Properties predicted by machine learning for possibly hypothetical materials

When triclinic ordered Ba0.125Sr0.375Ca0.5Te (space group #2) is calculated with ML-r2SCAN+U+rVV10, the estimated energy band gap is 1.95 eV.
We ran ML-r2SCAN+rVV10 on hexagonal TiNb4Te8 (space group #194) and found that its estimated energy band gap is 0.00 eV.